H₇₈N₂₂ glass by ML-DFT-r2SCAN (remark: a learned potential made the glass; the modulus is about 15% above a fully relaxed glass's) => Young's modulus 61 GPa
(112̄3)-oriented Fe₆ZrP surface (space group R3̄m, rhombohedral) by ML-DFT-r2SCAN => work function Φ 4.05 eV
(001)-oriented Y₃PSe₂ surface (space group Pmm2, orthorhombic) by ML-r2SCAN+rVV10 => work function Φ 2.76 eV
BaMgAuAl₂ (space group Imm2, orthorhombic) by ML-DFT-r2SCAN => shear elastic modulus 29.4 GPa
ZrNi₂Ga contact to GaP(001) by ML-DFT-r2SCAN => interface energy E_int 0.32 J/m²
YIr₂ contact to AlN(0001̄) by ML-r2SCAN with HSE06 band edges (remark: this method failed a lab check) => Schottky barrier Φn 1.67 eV
(010)-oriented Ca₃Au₂Ga₃ surface (space group Cmcm, orthorhombic) by ML-DFT-r2SCAN => work function Φ 2.85 eV
Be₂Ti₃O₈ (space group P4₃32, cubic), neutral beryllium vacancy, Be-rich by ML-DFT-r2SCAN => formation energy 8.33 eV
BaZr gate electrode on ZrO₂ by ML-DFT-r2SCAN (remark: a learned potential made the glass; this method failed a lab check) => effective work function (EWF) 3.56 eV
Ag₂BaSnS₄(010) [I222]/Si(110) [Fd3̄m] by ML-r2SCAN+rVV10 (remark: this method failed a lab check) => work per unit area to separate the interface into two free surfaces 1.43 J/m²
Ti₂ON₂ (space group C2/m, monoclinic) by ML-DFT-r2SCAN => mh 1.04 m_0
In₀.₂₅Ga₀.₇₅As₀.₈₇₅Sb₀.₁₂₅/InP heterojunction, coherently strained to (110)-oriented InP by ML-HSE06 with spin–orbit coupling (remark: this method failed a lab check) => CBO (InP relative to In₀.₂₅Ga₀.₇₅As₀.₈₇₅Sb₀.₁₂₅) 0.27 eV